{"compound": "orthorhombic Mg4Hg8Te6P3I3", "space_group": "Pmn21", "system": "temperature: 300", "method": "ML-r2SCAN+rVV10", "lattice contribution to the thermal conductivity at 300 K (directional average, single isotope per element, r2SCAN + BTE) [W/m-K]": 0.313}
{"compound": "monoclinic RaFeP2O7", "space_group": "P21/c", "system": "at 300 K", "method": "ML-r2SCAN+U", "κ_lat without phonon-isotope scattering [W/m-K]": 1.59}
{"compound": "monoclinic Ni2WO5", "space_group": "C2/m", "system": "at 300 K", "method": "ML-r2SCAN", "κ_lat without phonon-isotope scattering [W/m-K]": 2.26}
{"compound": "monoclinic MgCd2Se3", "space_group": "Cc", "system": "temperature: 300", "method": "ML-r2SCAN", "lattice contribution to the thermal conductivity at 300 K (directional average, single isotope per element, r2SCAN + BTE) [W/m-K]": 4.3}
{"compound": "orthorhombic In4Mo9PN15", "space_group": "Pmc21", "system": "at 300 K", "method": "ML-r2SCAN", "κ_lat without phonon-isotope scattering [W/m-K]": 15.5}
{"compound": "monoclinic CaNb2S6", "space_group": "C2/m", "system": "at 300 K", "method": "ML-r2SCAN", "κ_lat without phonon-isotope scattering [W/m-K]": 4.7}
{"compound": "Ba6Al4Zn3In2As12", "space_group": "C2/c", "method": "ML-r2SCAN+rVV10", "lattice contribution to the thermal conductivity at 300 K (directional average, single isotope per element, r2SCAN + BTE) [W/m-K]": 1.31}
{"compound": "Ba3Hf2O7", "space_group": "I4/mmm", "system": "at 300 K", "method": "ML-r2SCAN", "κ_lat without phonon-isotope scattering [W/m-K]": 4.4}
{"compound": "rhombohedral MgZn2O3", "space_group": "R3m", "system": "temperature: 300", "method": "ML-r2SCAN", "lattice contribution to the thermal conductivity at 300 K (directional average, single isotope per element, r2SCAN + BTE) [W/m-K]": 38}
{"compound": "trigonal AgCoSrF6", "space_group": "P-31c", "system": "at 300 K", "method": "ML-r2SCAN", "κ_lat without phonon-isotope scattering [W/m-K]": 1.13}
{"compound": "rhombohedral Cd4SSe3", "space_group": "R3m", "system": "at 300 K", "method": "ML-r2SCAN+rVV10", "κ_lat without phonon-isotope scattering [W/m-K]": 5.8}
{"compound": "orthorhombic LiRb3O2", "space_group": "Ibam", "system": "at 300 K", "method": "ML-r2SCAN", "κ_lat without phonon-isotope scattering [W/m-K]": 1.28}
{"compound": "orthorhombic Nb7VO20", "space_group": "Immm", "system": "at 300 K", "method": "ML-r2SCAN", "κ_lat without phonon-isotope scattering [W/m-K]": 4.0}
{"compound": "monoclinic Ge2Mn3O8", "space_group": "C2/m", "system": "at 300 K", "method": "ML-r2SCAN+U", "κ_lat without phonon-isotope scattering [W/m-K]": 8.9}
{"compound": "triclinic CaMg3CrRe2N8", "space_group": "P1", "system": "temperature: 300", "method": "ML-r2SCAN", "lattice contribution to the thermal conductivity at 300 K (directional average, single isotope per element, r2SCAN + BTE) [W/m-K]": 10.1}
{"compound": "tetragonal Sr5Ni2PtO9", "space_group": "I-4", "system": "at 300 K", "method": "ML-r2SCAN+U", "κ_lat without phonon-isotope scattering [W/m-K]": 2.43}
{"compound": "Ba2CaTaGe7N13", "space_group": "Pc", "method": "ML-r2SCAN", "lattice contribution to the thermal conductivity at 300 K (directional average, single isotope per element, r2SCAN + BTE) [W/m-K]": 2.74}
{"compound": "rhombohedral La4BrCl3O4", "space_group": "R3", "system": "temperature: 300", "method": "ML-r2SCAN+D4", "lattice contribution to the thermal conductivity at 300 K (directional average, single isotope per element, r2SCAN + BTE) [W/m-K]": 3.12}
{"compound": "monoclinic TmNbO4", "space_group": "P2/c", "system": "at 300 K", "method": "ML-r2SCAN", "κ_lat without phonon-isotope scattering [W/m-K]": 5.7}
{"compound": "rhombohedral La2(CN2)3", "space_group": "R-3c", "system": "at 300 K", "method": "ML-r2SCAN", "κ_lat without phonon-isotope scattering [W/m-K]": 1.60}
{"compound": "tetragonal BeAs2", "space_group": "P41212", "system": "temperature: 300", "method": "ML-r2SCAN", "lattice contribution to the thermal conductivity at 300 K (directional average, single isotope per element, r2SCAN + BTE) [W/m-K]": 34}
{"compound": "La3Sm4In8B9O36", "space_group": "P63cm", "system": "temperature: 300", "method": "ML-r2SCAN", "lattice contribution to the thermal conductivity at 300 K (directional average, single isotope per element, r2SCAN + BTE) [W/m-K]": 3.08}
{"compound": "tetragonal LaCuSe2O8", "space_group": "P4", "method": "ML-r2SCAN", "lattice contribution to the thermal conductivity at 300 K (directional average, single isotope per element, r2SCAN + BTE) [W/m-K]": 1.08}
{"compound": "monoclinic AgBS2", "space_group": "P21", "system": "at 300 K", "method": "ML-r2SCAN", "κ_lat without phonon-isotope scattering [W/m-K]": 0.68}
{"compound": "MgZn4O5", "space_group": "Cmc21", "system": "temperature: 300", "method": "ML-r2SCAN", "lattice contribution to the thermal conductivity at 300 K (directional average, single isotope per element, r2SCAN + BTE) [W/m-K]": 27.3}
{"compound": "orthorhombic Cs3SbS4", "space_group": "Pnma", "system": "at 300 K", "method": "ML-r2SCAN+rVV10", "κ_lat without phonon-isotope scattering [W/m-K]": 0.305}
{"compound": "Cs2CdSnTe4", "space_group": "P-1", "method": "ML-r2SCAN+rVV10", "lattice contribution to the thermal conductivity at 300 K (directional average, single isotope per element, r2SCAN + BTE) [W/m-K]": 0.33}
{"compound": "Sr4ScInSb2O12", "space_group": "P21/c", "system": "at 300 K", "method": "ML-r2SCAN", "κ_lat without phonon-isotope scattering [W/m-K]": 3.3}
{"compound": "monoclinic Sr2AlGeP", "space_group": "P21/m", "system": "at 300 K", "method": "ML-r2SCAN+rVV10", "κ_lat without phonon-isotope scattering [W/m-K]": 2.70}
{"compound": "monoclinic SrHf2F10", "space_group": "C2/c", "system": "at 300 K", "method": "ML-r2SCAN", "κ_lat without phonon-isotope scattering [W/m-K]": 1.04}
{"compound": "monoclinic Mo2SiS4", "space_group": "P21/c", "system": "temperature: 300", "method": "ML-r2SCAN+rVV10", "lattice contribution to the thermal conductivity at 300 K (directional average, single isotope per element, r2SCAN + BTE) [W/m-K]": 17.2}
{"compound": "rhombohedral HgZrO3", "space_group": "R-3c", "system": "temperature: 300", "method": "ML-r2SCAN", "lattice contribution to the thermal conductivity at 300 K (directional average, single isotope per element, r2SCAN + BTE) [W/m-K]": 3.24}